ML-r2SCAN gives orthorhombic Ba₂Sr₅ (Cmcm, orthorhombic) a bulk modulus of 10.5 GPa.

ML-HSE06 predicts that a-Si₂₇.₃Sc₉.₆O₅₁.₁N₁₂ (remark: a learned potential made the glass) has a predicted electronic band gap taking tail states into account of 4.55 eV.

ML-r2SCAN gives triclinic Ca₁₆MnSn₁₅O₄₈ (P1̄, triclinic) an electron effective mass of 3.6 m_0.

ML-r2SCAN predicts that monoclinic PScNi₂ (Pm, monoclinic) has a bare plasma frequency ωpl of 2.71 eV.

ML-r²SCAN+rVV10 with HSE06 band edges gives tetragonal ZrO₂(100) contacted by hexagonal Ni₃N(0001) (remark: this method failed a lab check) a Schottky barrier Φn of 1.89 eV.

ML-r²SCAN and HSE06 gives orthorhombic Gd₂ZrO₅ (Cmcm, orthorhombic) an optical dielectric constant of 3.56.

ML-HSE06 gives Mn on Sc's site in Y5ScN6 (C2/m) (remark: further charges may be stable) a (0/-) charge transition level above the VBM of 0.60 eV.

an ML model of a dielectric-dependent hybrid+SOC gives YScO3/NaTaO3 on SrTiO3(001) (remark: this method failed a lab check) a valence band offset Ev(YScO₃) − Ev(NaTaO₃) of 0.25 eV.

ML-PBEsol predicts that Ti63Bi (Fmm2) has a formation enthalpy of 0.02 eV/atom.

ML-r2SCAN gives a neutral lithium vacancy defect in rhombohedral LiLuTi₂O₆ (R3, rhombohedral) (Li-rich) a defect formation energy of 5.27 eV.

ML-r2SCAN predicts that Pt and Ti on each other's sites in TiPtAs (Pnma) (charge: 0) has an energy required to interchange two atoms on nearby lattice sites of 1.59 eV.

ML-r2SCAN gives a (101̄3) slab of trigonal Na₂PbS₂ (P3̄m1, trigonal) a surface energy of 0.30 J/m2.

ML-r2SCAN gives CaY2Mg3 (P4/mmm) a bulk modulus of 36.4 GPa.

ML-r2SCAN predicts that tetragonal ErZr₂Si₂ (I4/mmm, tetragonal) has a bulk modulus of 112 GPa.

ML-r2SCAN predicts that tetragonal LaZrSc₂Ni₂₈ (P4/mmm, tetragonal) has a formation enthalpy of -0.16 eV/atom.

ML-r²SCAN on a learned potential's paths gives Ag migration by the interstitial mechanism in AgInSnSe4 (I-4) (charge: 2, path: the easiest) an activation energy for migration of 0.39 eV.